Approximate values from a learned model for possibly hypothetical materials

RbMoHW3O13 (space group P21); ML-r2SCAN; mean longitudinal polar phonon: 60.1 meV
Na2SnP2S6 (space group P-3); ML-r2SCAN+rVV10 and r2SCAN; mean longitudinal polar phonon: 26.0 meV
Cs12Y2Al6HgS19 (space group P21); ML-r2SCAN+rVV10 and r2SCAN; mean longitudinal polar phonon: 20.8 meV
Ca3Y2UN6 (space group C2/m); ML-r2SCAN; mean longitudinal polar phonon: 66.9 meV
BaSr3CaTe5 (space group P21212); ML-r2SCAN+rVV10 and r2SCAN; mean longitudinal polar phonon: 20.1 meV
CsInH27C17N5 (space group Fmm2); ML-r2SCAN+rVV10 and r2SCAN; mean longitudinal polar phonon: 21.3 meV
Cs2Rb4Mo3As6 (space group P21/m); ML-r2SCAN+rVV10 and r2SCAN; mean longitudinal polar phonon: 14.0 meV
Ba₄Ti₅Ge₄O₂₂ (space group C2/m); ML-r2SCAN; mean longitudinal polar phonon: 68.4 meV
Sc₈In₄Fe₆O₂₇ (space group R-3c); ML-r2SCAN; mean longitudinal polar phonon: 70.0 meV
MgBeH₄ (space group Cmcm); ML-r2SCAN; mean longitudinal polar phonon: 93.0 meV
CdGa₂As₂O₇ (space group R32); ML-r2SCAN; mean longitudinal polar phonon: 45.3 meV
gallium telluride (GaTe) (space group R-3m); ML-r2SCAN+rVV10 and r2SCAN; mean longitudinal polar phonon: 24.8 meV
BaSrW₂O₈ (space group I-4m2); ML-r2SCAN; mean longitudinal polar phonon: 39.8 meV
Cs₂HgSiTe₄ (space group I-42m); ML-r2SCAN+rVV10 and r2SCAN; mean longitudinal polar phonon: 13.0 meV
Ag₂BiBS₄ (space group Pmn2₁); ML-r2SCAN; mean longitudinal polar phonon: 22.4 meV
Cs₄LiAgAu₂Br₁₂ (space group P6₃mc); ML-r2SCAN+rVV10 and r2SCAN; mean longitudinal polar phonon: 12.0 meV